cubic tin telluride (111) with an orthorhombic Ag2BaSnS4(010) overlayer; ML-r2SCAN+rVV10 with HSE06 band edges; valence offset (film less substrate) -1.10 eV
a-Bi14Si18Se50S18 (at.%); ML-r2SCAN+D3 (remark: a learned potential made the glass); formation energy -0.38 eV/atom
La2ScS3 in P-3m1, (0001) surface; ML-r2SCAN+rVV10; surface energy 1.42 J/m²
Y2Ni7P4 in Pmn21; ML-r²SCAN; plasma frequency 1.90 eV
two-layer Bi2Te2S slab; ML-r2SCAN+rVV10 (remark: this method failed a lab check); work of separation 0.289 J/m²
Y4NbB4Sb3Pt8 in Amm2; ML-r²SCAN; formation energy -0.87 eV per atom
osmium(0001)/zirconia(001) (baddeleyite type) interface; ML-r2SCAN+rVV10 with HSE06 band edges; electron barrier 1.71 eV
a-(Nb2O5)0.395(La2O3)0.36(SrO)0.246; ML-r2SCAN+rVV10 (remark: a learned potential made the glass); Young's modulus 72 GPa
nickel disilicide (110) contact to 1L-WSe2; ML-r2SCAN+rVV10 with HSE06 band edges (remark: this method failed a lab check); electron barrier 1.22 eV
Sn8Mn4Cd3CoSb16 in I-4; ML-r2SCAN+rVV10; bulk modulus 45.8 GPa
β-Ga2O3–β-(AlxGa1−x)2O3 (x = 0.125) heterointerface, strained to β-Al0.5Ga1.5O3 (001); an ML model of a dielectric-dependent hybrid+SOC (remark: this method failed a lab check); hole barrier from the first layer into the second 0.00 eV
SnMg4Ca3Ge3O14 in P1; ML-r2SCAN+rVV10; hole mass 4.9 m_e